Crystal  Symmetry  Case  Theory  Remark  Result
Ti-W-La compound TiWLa₂  P4/mmm, no. 123  -  ML-r2SCAN  -  plasma frequency 3.9 eV
PtSi in contact with diamond(111)  -  -  ML-r2SCAN  -  interfacial energy per unit area (γ_int) 3.2 J m-2
(001) RbB₄CN₃ surface  Cmcm, no. 63  -  ML-r2SCAN  -  surface energy 0.4 J m-2
Ti-Mo-Cr compound TiMo₂Cr₂  Cmcm, no. 63  (132) face  ML-r2SCAN  -  surface energy 2.7 J m-2
Rb₃ScSi₂Te₆  P-31c, no. 163  temperature: 300  ML-r2SCAN+rVV10  -  isotropic average of the lattice thermal conductivity tensor at 300 K without isotopic disorder (phonon Boltzmann equation, r2SCAN meta-GGA) 0.8 W m-1 K-1
monolayer BiOBr on Nb(110)  -  -  ML-r2SCAN+rVV10 with HSE06 band edges  this method failed a lab check  n-type Schottky barrier height -0.7 eV
Ta-Rh-Sn compound TaRh₄Sn₃  Pmmn, no. 59  (001) face  ML-RPBE  -  RPBE adsorption energy of H -0.3 eV
Tl(0001) contact to monolayer MoSi₂N₄  -  -  ML-r2SCAN+rVV10  -  ideal work of separation (unrelaxed) 0.3 J m-2